Estimated by a model fitted to DFT

Formula	Symmetry	Case	Functional	Remark	Result
diamond	-	B on C's site next to Pt on C's site	ML-estimated HSE06	shallow levels aren't counted	thermodynamic charge transition level (-2/-3) from the valence band 5.24 eV
4H-SiC	P63mc	Al at a C site next to Au in place of one C atom	surrogate HSE06	shallow levels aren't counted	transition level for -2/-3 relative to the VBM 3.09 eV
β-Ga2O3	-	Zn occupying one Ga site as a nearest neighbour of Y occupying one Ga site	ML-HSE06	-	binding energy with the Fermi level at the conduction band's bottom 0.07 eV
2H-WSe2	-	substitutional Mo on the W site next to W at an interstitial site	ML-estimated HSE06	shallow levels aren't counted	0/-1 charge-state transition energy above the VBM 1.32 eV
Si2N2O	Cmc21	extra K atom between lattice sites directly beside Mg substituting for Si	ML-HSE06	-	binding energy (attraction positive) for Mg_Si(-2) + K_i(+1) → Mg_Si–K_i(-1) 2.02 eV
InGaZnO4	-	interstitial Co with charge +1, ordered crystalline	ML-estimated r2SCAN	-	diffusion barrier 0.52 eV
SiGe, ordered as zinc blende (the real alloy is random)	-	extra Cu atom between lattice sites and one B atom in place of a host Ge atom side by side	ML-estimated HSE06	-	binding energy evaluated at mid-gap 0.5 eV
diamond-cubic Ge	Fd-3m	vanadium (V, which isn't a vacancy) on Ge's site next to interstitial Co	ML-HSE06	-	binding energy Eb for vanadium_{Ge}[+1] + Co_{i}[+1] → (vanadium_{Ge}-Co_{i})[+2] (> 0 is attractive) 0.04 eV
diamond cubic Si	Fd-3m	Cu at an interstitial site next to a single Si interstitial	surrogate HSE06	shallow levels aren't counted	+2/+1 level below the conduction band minimum 1.02 eV
ZnSe	F-43m	S substituting Se and migrating via a Se vacancy in the -2 charge state, zinc-blende	surrogate r2SCAN	-	migration barrier 2.46 eV
β-Si3N4	P63/m	potassium atom at an interstitial site beside phosphorus substituting for nitrogen	surrogate HSE06	shallow levels aren't counted	+2/+1 level relative to the VBM 0.33 eV
wurtzite GaN	-	Ag_Ga substitutional defect adjacent to P occupying one N site	surrogate HSE06	-	defect-pair binding energy for Ag_Ga(-1) + P_N(0) → Ag_Ga–P_N(-1) 0.66 eV
cuprite Cu2O	-	interstitial B in the +3 charge state	surrogate r2SCAN	-	migration barrier 0.89 eV
3C-GaP	-	interstitial Cu atom adjacent to Si occupying one Ga site	estimated HSE06	-	energy released by the reaction Si_Ga(+1) + Cu_i(-1) → Si_Ga–Cu_i(0) 0.85 eV
ZrSiO4	I41/amd	Al atom occupying a Si site next to a Li atom occupying a Si site	ML-HSE06	-	binding energy (attraction positive) for Al_Si(-1) + Li_Si(+1) → Al_Si–Li_Si(0) 0.67 eV
tetragonal SrTiO3	I4/mcm	1NN complex of a single Mn interstitial with Mg at a site normally held by Ti	surrogate HSE06	shallow levels aren't counted	E_C − ε(-1/-2) 0.55 eV
hexagonal La2O3	-	S_O-Cu_i pair	estimated HSE06	shallow levels aren't counted	+8/+7 thermodynamic level (from VBM) 0.63 eV
hafnon, HfSiO4	-	Sr_Si-Mn_i pair	ML-HSE06	shallow levels aren't counted	ε(-1/-2) above the valence band maximum 5.37 eV
monoclinic HfO2	-	In at a site normally held by Hf with Nb on the Hf sublattice as its nearest neighbour	ML-estimated HSE06	-	neutral binding energy 3.52 eV
wurtzite AlN	-	Sr on the Al site beside P at a N site	estimated HSE06	shallow levels aren't counted	(+4/+3) level measured from the valence band maximum 0.41 eV
zinc-blende GaAs	F-43m	complex of Zn occupying one Ga site and substitutional Ba on the Ga site at nearest-neighbour separation	estimated HSE06	-	neutral-state association energy 0.66 eV
wurtzite BeO	-	Li on Be's site next to interstitial N	ML-predicted HSE06	-	binding energy (attraction positive) for Li_Be(-1) + N_i(+1) → Li_Be–N_i(0) 1.38 eV
wurtzite ZnO	-	I in place of one O atom paired with a Na atom occupying a Zn site	ML-estimated HSE06	-	binding energy (positive if they attract) (I_O(+1) + Na_Zn(-1) → I_O–Na_Zn(0)) 0.81 eV
HfZrO4	Pc	complex of gallium at a zirconium site and lanthanum in place of one zirconium atom, an ordered alloy	ML-predicted HSE06	shallow levels aren't counted	0/-2 ionization level above the VBM 1.29 eV